Machine-learning estimates, not calculations

Formula & Space group & Case & Method & Remark & Result \\
\hline
monoclinic ZrO2 & - & Sn on Zr's site next to a vacancy of Zr & ML-estimated HSE06 & shallow levels aren't counted & transition level above valence band (-4/-6) 4.75 eV \\
sinoite (Si2N2O) & - & Ga on O's site next to O on N's site & ML-estimated HSE06 & shallow levels aren't counted & -2/-4 thermodynamic level (from VBM) 6.47 eV \\
rock-salt TiN & - & Be_N-V_N pair & ML-r2SCAN & - & energy barrier for diffusion (excluding formation) 3.68 eV \\
silicon & - & arsenic on a lattice site neighboring interstitial vanadium & ML-estimated DFT-HSE06 & - & E$_{b}$ (energy released on pairing) for (As$_{Si}$–vanadium$_{i}$)$^{+1}$ from As$_{Si}^{+1}$ + vanadium$_{i}^{0}$ 0.16 eV \\
zinc-blende CdTe & F-43m & complex of an Y_Cd substitution and Zr replacing a Cd atom & ML-predicted HSE06 & shallow levels aren't counted & transition level above valence band (+3/+1) 1.13 eV \\
wurtzite AlN & P63mc & complex of niobium on the aluminum site and titanium in place of one aluminum atom & ML-HSE06 & - & binding energy of the neutral pair 0.63 eV \\
ferroelectric orthorhombic HfO2 & - & interstitial Fe atom and a vacancy on the Hf sublattice on neighbouring sites & ML-predicted HSE06 & - & binding energy (positive if they attract) (v_Hf(-2) + Fe_i(+2) → v_Hf–Fe_i(0)) 4.46 eV \\
wurtzite GaN & - & nearest-neighbor pair of a Zn_Ga substitution and Mn substituting for Ga & ML-estimated HSE06 & - & energy lowering upon pairing, Mn_Ga(+1) + Zn_Ga(-1) → Mn_Ga–Zn_Ga(0) 0.67 eV \\
4H-SiC & P63mc & nearest-neighbour pair of a single Bi atom replacing C and one Se atom in place of a host Si atom & estimated HSE06 & shallow levels aren't counted & transition level above valence band (0/-1) 2.67 eV \\
Y3Al5O12 & - & mobile interstitial W with charge +3, garnet & ML-r2SCAN & - & migration enthalpy 1.44 eV \\
α-quartz SiO2 & - & Sb on Si's site next to interstitial Si & ML-HSE06 & shallow levels aren't counted & transition level above valence band (+1/0) 5.58 eV \\
wurtzite ZnO & - & complex of a single Sn atom replacing Zn and La substituting for Zn at nearest-neighbour separation & estimated HSE06 & shallow levels aren't counted & energy of the +3/+2 transition above the valence band top 1.98 eV \\
beta-Ga2O3 & - & Zn on Ga's site next to interstitial O & estimated HSE06 & - & stabilization energy of the pair in Zn_Ga(0) + O_i(+1) → Zn_Ga–O_i(+1) 0.64 eV \\
β-Si3N4 & - & one Zr atom in place of a host Si atom adjacent to a single Li interstitial & ML-predicted HSE06 & - & neutral binding energy 1.78 eV \\
hafnon (HfSiO4) & - & La at a site normally held by Si adjacent to a single C atom replacing O & ML-HSE06 & shallow levels aren't counted & ε(-1/-3) measured down from the conduction band edge 2.39 eV \\
Hf0.5Zr0.5O2 in hafnia's polar orthorhombic form, with Hf and Zr in alternate (001) planes & - & Al in place of one Hf atom next to a V_O vacancy & ML-predicted HSE06 & shallow levels aren't counted & depth of the 0/-1 level below the CBM 1.21 eV \\
bixbyite Sc2O3 & - & substitutional Zr on the Sc site and a single Mo atom replacing Sc on neighbouring sites & ML-estimated HSE06 & shallow levels aren't counted & thermodynamic +1/0 level above the valence band 4.7 eV \\
zinc-blende GaSb & - & interstitial Zr atoms, q = +1 & ML-HSE06 & - & energy barrier for diffusion (excluding formation) 1.79 eV \\
rhombohedral LaAlO3 & - & Cu substituting for Al next to a Mn atom at an interstitial site & ML-HSE06 & shallow levels aren't counted & ε(+4/+3) measured down from the conduction band edge 4.95 eV \\
α-quartz GeO2 & - & vanadium diffusing interstitially, charge state +1 & surrogate DFT (r2SCAN) & - & migration barrier 0.93 eV \\
α-Al2O3 & - & one Cl atom in an interstitial position next to one Ge atom in place of a host Al atom & ML-predicted HSE06 & - & binding energy (positive if they attract) (between neutral defects) 2.31 eV \\
cubic BAs & F-43m & La_B-Nb_B complex & surrogate HSE06 & shallow levels aren't counted & +1/0 level, VBM-referenced 1.11 eV \\
C & - & F_C-V_C pair in the -1 charge state, diamond-cubic & estimated r2SCAN & - & migration barrier 5.09 eV \\
crystalline InGaZnO4, with Ga and Zn ordered in rows & - & Ag on the In sublattice paired with substitutional Al on the Ga site at nearest-neighbour distance & estimated HSE06 & - & binding energy of the 0 complex 0.08 eV \\
tetragonal SrTiO3 & I4/mcm & Ta_Sr-H_i pair & surrogate HSE06 & - & complex binding energy with E_F at the host's own trapped hole's level 0.24 eV \\
rutile SnO2 & P42/mnm & substitutional Be on the Sn site next to Mo occupying one Sn site & ML-predicted HSE06 & - & binding energy associated with Be_Sn(0) + Mo_Sn(+2) → Be_Sn–Mo_Sn(+2) 0.63 eV \\
cubic AlAs & - & single Al vacancy with the Sc_Al substitutional defect as its nearest neighbour & estimated HSE06 & shallow levels aren't counted & transition level above valence band (-1/-2) 1.05 eV \\
SnO & P4/nmm & Mg interstitial with charge +2, tetragonal & ML-r2SCAN & - & migration energy 0.69 eV \\